Surrogate-model predictions

With surrogate HSE06, we obtain for a nearest-neighbor Se_S–Zn_Mo pair in molybdenite (moly disulfide) in P63/mmc, No. 194 (remark: shallow levels aren't counted) a transition level above valence band (-1/-2) of 0.67 eV.
Calculations on Re on Al's site next to interstitial N in θ-Al2O3 in C2/m with surrogate HSE06 (remark: shallow levels aren't counted) yield a transition level above valence band (0/-1) of 4.76 eV.
With surrogate HSE06, we obtain for a nearest-neighbor Ca_Sn–K_i pair in rutile tin(IV) oxide in P42/mnm, No. 136 (remark: shallow levels aren't counted) a transition level above valence band (0/-1) of 0.84 eV.
Calculations on Cl on C's site next to Co on C's site in 4H-SiC in P63mc with ML-predicted HSE06 (remark: shallow levels aren't counted) yield a transition level above valence band (0/-1) of 2.81 eV.
Calculations on Be on Ge's site next to a vacancy of Ge in diamond-cubic Ge in Fd-3m with ML-estimated HSE06 (remark: shallow levels aren't counted) yield a transition level above valence band (0/-1) of 0.08 eV.
Calculations on a nearest-neighbor Ni_Hf–Sr_Hf pair in monoclinic hafnium(IV) oxide with surrogate HSE06 (remark: shallow levels aren't counted) yield a transition level above valence band (0/-1) of 1.31 eV.
Calculations on a nearest-neighbor W_In–H_i pair in zinc-blende indium monophosphide with ML-HSE06 (remark: shallow levels aren't counted) yield a transition level above valence band (+1/0) of 1.18 eV.
With estimated HSE06, we obtain for substitutional silver paired with substitutional vanadium in c-elemental silicon (remark: shallow levels aren't counted) a transition level above valence band (0/-1) of 0.71 eV.
With surrogate HSE06, we obtain for a nearest-neighbor Mo_Ga–Fe_i pair in β-gallium sesquioxide in C2/m, No. 12 (remark: shallow levels aren't counted) a transition level above valence band (+4/+3) of 1.42 eV.
With estimated HSE06, we obtain for a nearest-neighbor Ge_In–Re_In pair in CuAu-type In0.5Ga0.5As (atomically ordered alloy) (remark: shallow levels aren't counted) a transition level above valence band (+2/+1) of 0.31 eV.
With estimated HSE06, we obtain for a nearest-neighbor V_Y–C_i pair in C-type yttrium sesquioxide (remark: shallow levels aren't counted) a transition level above valence band (-2/-3) of 4.27 eV.
With ML-HSE06, we obtain for a nearest-neighbor O_C–Se_C pair in diamond (carbon) (remark: shallow levels aren't counted) a transition level above valence band (+2/+1) of 1.24 eV.
With estimated HSE06, we obtain for a nearest-neighbor Fe_Zn–Fe_i pair in wurtzite zinc monoxide in P63mc, No. 186 (remark: shallow levels aren't counted) a transition level above valence band (+3/+2) of 0.45 eV.
Calculations on a nearest-neighbor Mn_Zr–V_Zr pair in monoclinic zirconium(IV) oxide in P21/c, No. 14 with surrogate HSE06 (remark: shallow levels aren't counted) yield a transition level above valence band (+1/0) of 1 eV.
Calculations on a nearest-neighbor Be_Si–Fe_Si pair in α-quartz silicon(IV) oxide in P3221, No. 154 with ML-estimated HSE06 (remark: shallow levels aren't counted) yield a transition level above valence band (-1/-2) of 3.34 eV.
Calculations on a nearest-neighbor Fe_i–H_i pair in rock-salt magnesium monoxide with estimated HSE06 (remark: shallow levels aren't counted) yield a transition level above valence band (+2/+1) of 3.62 eV.
With ML-predicted HSE06, we obtain for a nearest-neighbor O_N–Cr_i pair in beta-trisilicon tetranitride (remark: shallow levels aren't counted) a transition level above valence band (-2/-3) of 5.38 eV.
With estimated HSE06, we obtain for a nearest-neighbor Br_F–W_Ca pair in calcium difluoride in Fm-3m, No. 225 (remark: shallow levels aren't counted) a transition level above valence band (+2/+1) of 5.29 eV.
Calculations on a nearest-neighbor Sn_Si–V_Si pair in sinoite (disilicon dinitride oxide) with estimated HSE06 (remark: shallow levels aren't counted) yield a transition level above valence band (-1/-2) of 2.8 eV.
With surrogate HSE06, we obtain for Mo on Si's site next to interstitial F in HfSiO4 in I41/amd (remark: shallow levels aren't counted) a transition level above valence band (-1/-2) of 6.13 eV.
Calculations on Mn on Al's site next to interstitial N in wurtzite AlN in P63mc with surrogate HSE06 (remark: shallow levels aren't counted) yield a transition level above valence band (-1/-2) of 3.85 eV.
With ML-estimated HSE06, we obtain for a nearest-neighbor H_i–K_i pair in zinc-blende cadmium(II) telluride in F-43m, No. 216 (remark: shallow levels aren't counted) a transition level above valence band (+2/0) of 0.95 eV.
With surrogate HSE06, we obtain for a nearest-neighbor Al_Sc–Y_Sc pair in cubic scandium sesquioxide (remark: shallow levels aren't counted) a transition level above valence band (+1/0) of 0.56 eV.
Calculations on a nearest-neighbor Sc_Be–N_i pair in alpha-beryllium monoxide with ML-estimated HSE06 (remark: shallow levels aren't counted) yield a transition level above valence band (+1/0) of 2.69 eV.